Calculated results with some random noise added

Crystal & System & Theory & Binding energy Eb (positive = bound) for (Mg_Ga-Vac_O) (q = -1) from Mg_Ga (q = -1) + Vac_O (q = 0) [eV] \\
\hline
monoclinic Ga2O3 & Mg_Ga–Vac_O & approximate DFT-HSE06 & -0.22 \\